At the ML-r²SCAN level, K3Hf5Cd2F27 (space group P21/c) shows an electronic permittivity by r2SCAN of 2.24. According to ML-r²SCANh, triclinic Be3CuBS5 (space group No. 2) has an electronic permittivity of 5.53. At the ML-HSE level, hexagonal TcW2Se6 (space group No. 187) shows an electronic permittivity of 11.9. According to ML-r²SCAN, triclinic TlYSr4Fr2F15 (space group No. 2) has an electronic permittivity by r2SCAN of 2.37. According to ML-HSE, BaNdO2Cl (space group Cmcm) has an electronic permittivity of 3.32. According to ML-r²SCAN, rhombohedral Nb2MgO6 (space group No. 160) has an electronic permittivity of 4.86. At the ML-r²SCAN level, triclinic C11H10N2O5 (space group No. 2) shows an electronic permittivity by r2SCAN of 3.00. According to ML-r²SCAN, LiMgTlF6 (space group P321) has an electronic permittivity of 2.44. At the ML-HSE level, wolframite-type WZnO4 shows an electronic permittivity of 4.52. According to ML-r²SCAN, tetragonal InZnCdNaS4 (space group No. 82) has an electronic permittivity by r2SCAN of 4.92. According to ML-HSE, monoclinic PdAs2S4 (space group No. 12) has an electronic permittivity of 10.6. At the ML-r²SCAN level, monoclinic Cu3PSe2O2 (space group No. 7) shows an electronic permittivity by r2SCAN of 7.65. According to ML-HSE, orthorhombic AgBaP3O9 (space group No. 19) has an electronic permittivity of 2.57. At the ML-HSE level, orthorhombic HfMgSr2S5 (space group No. 36) shows an electronic permittivity of 5.21. At the ML-r²SCAN level, Ge3Ir2S3 (space group R-3) shows an electronic permittivity of 11.9. At the ML-r²SCAN level, Ba3Sr6TeSe2S6 (space group C2/m) shows an electronic permittivity by r2SCAN of 4.54.